Rough figures, taken from calculations and perturbed at random.

The energy of segregation to the interface from within Si0.5Ge0.5 for nitrogen substituted for germanium or silicon at the interface of Si0.5Ge0.5 grown on Si(001) (1.69×10¹⁴ cm⁻²) (remark: another sort of site lies lower; the alloy is an ordered stand-in), according to approximate DFT-r2SCAN, is about -0.3 eV.
The predicted (3+/2+) defect level above the top of the valence band for the (C_{Al}–Y_{Al}) defect complex in sapphire (Al2O3) (remark: the host may rearrange around C_Al–Y_Al(+3)), using approximate PBE0, is 0.7 eV.
Entry for the (Cd_{In}–Si_{In}) defect complex in InP: approximate DFT-r2SCAN lowest energy found at a separation of 5.91 Å relative to the nearest-neighbor pair (charge state 0) = about 0.0 eV.
The value we adopt for the approximate r²SCAN+rVV10 work of separation of the tetragonal YSi2 (001)/TiSi2 (010) [Cmcm] interface is 2.56 J m-2.
Checked the approximate DFT-HSE06 association energy (> 0 is attractive) for neutral pair from neutral constituents for O on As's site next to Se on As's site in zinc-blende GaAs (F-43m) (remark: the host may rearrange around O_As–Se_As(0)) and got 1.32 eV.
The table lists the approximate DFT-HSE06 association energy (> 0 is attractive) for neutral pair from neutral constituents for B on Si's site next to a vacancy of O in HfSiO4 (I41/amd) as 3.4 eV.
The approximate dielectric-dependent hybrid with spin–orbit coupling data give the valence-band offset (PbHf0.5Ge0.5O3 minus YScO3) for PbHf0.5Ge0.5O3/YScO3 on PbHf0.5Ge0.5O3(001) as 0.48 eV.
Approximate DFT-HSE06 predicts the association energy (> 0 is attractive) for neutral pair from neutral constituents for the (N_{Se}–H_{i}) defect complex in 2H-WSe2 to be about 3.1 eV.
The approximate PBE0 data give the association energy (> 0 is attractive) for N_{O} (q = -1) + V_{O} (q = 0) -> (N_{O}-V_{O}) (q = -1) for the (N_{O}–V_{O}) defect complex in ordered Hf0.5Zr0.5O2 (No. 7, chemically ordered alloy) (remark: a level of N_O–v_O may be missing) as about 0.17 eV.
Approximate DFT-r2SCAN energy of segregation to the interface from within GaAs for Sc_Ga or Sc_In at the In0.5Ga0.5P/GaAs(001) interface (0.78×10¹⁴ cm⁻²): -0.3 eV.
Based on approximate DFT-HSE06, the highest saddle-point energy for solute jumps for Li migration by the vacancy mechanism in ZnS (F-43m, zinc-blende, on Zn's site, paired with a vacancy of Zn, charge -3) (remark: The guest and the vacancy have formal charges of one sign, so they may repel, and be kept together only by the definition) is estimated at about 0.60 eV.
The energy of segregation to the interface from within GaAs for Se_As at the AlAs/GaAs(001) interface (0.78×10¹⁴ cm⁻²), according to approximate DFT-r2SCAN, is about -0.03 eV.
The approximate DFT-r2SCAN barrier to migration in the [0 0 1] direction for Ar_{i} diffusion in zircon-type HfSiO4 (No. 141, charge state 0) is 0.13 eV.
With the approximate r²SCAN+rVV10 functional, the unrelaxed W_sep for BiOI monolayer supported on MoSi2 (110) works out to about 0.61 J m-2.
The (2+/+) defect level above the top of the valence band that approximate PBE0 assigns to F on O's site next to a vacancy of Al in α-Al2O3 (R-3c) (remark: the host may rearrange around F_O–v_Al(+2); the host may rearrange around F_O–v_Al(+1)) is about 1.0 eV.
The short answer is that the approximate r²SCAN+rVV10 with HSE06 band edges valence-band offset (HfSSe minus GaTe) for a bilayer with GaTe on top of HfSSe (remark: this method failed a lab check: barrier for holes) is about -0.39 eV.
As for the Sn-for-Si substitution at plane 5, site 1 (4-fold coordinated by Si) in a-Mo0.33Si0.67-on-Si contact sample 3, the ΦBn shift with approximate r²SCAN (VASP, relaxed) comes out at about 0.04 eV.
